A fitted model's guesses for possibly hypothetical materials

Crystal	Symmetry	System	Theory	Remark	Transition level below conduction band (0/-1) [eV]
BaPd2S4	#11	N dopant on a S site (N_S)	ML-DD-RSH-CAM	further charges may be stable	0.3
MgGeAsP	#24	As-site vacancy (V_As)	ML-r²SCAN with HSE06 band edges	further charges may be stable	1.1
MgAl2Te4	#82	Te antisite on the Al site (Te_Al)	ML-r²SCAN+rVV10 with HSE06 band edges	further charges may be stable	1.3
C6H4Sb2N2O5	P21/c	N vacancy	ML-hybrid DFT (HSE06)	further charges may be stable	1.3
kesterite Cu2BeSnSe4	-	Pt dopant on a Be site (Pt_Be)	ML-r²SCAN with HSE06 band edges	further charges may be stable	0.3
Ba3Zr2O7	#139	N dopant on an O site (N_O)	ML-r²SCAN with HSE06 band edges	further charges may be stable	2.8
LuTaO4	#88	Ca dopant on a Lu site (Ca_Lu)	ML-hybrid DFT (HSE06)	further charges may be stable	5.3
HgGa4Sb4Te	#160	Li dopant on a Hg site (Li_Hg)	ML-r²SCAN+rVV10 with HSE06 band edges	further charges may be stable	0.6
Ba3Ti2O7	Fmm2	C on O's site	ML-hybrid DFT (HSE06)	further charges may be stable	1.2
Lu2Ti4O11	C2/c	Nb on Ti's site	ML-hybrid DFT (HSE06)	further charges may be stable	0.3
AgBO2	#9	Co dopant on a B site (Co_B)	ML-DD-RSH-CAM	further charges may be stable	2.4
HfS2	R-3m	Ce on Hf's site	ML-r²SCAN+rVV10 with HSE06 band edges	further charges may be stable	0.3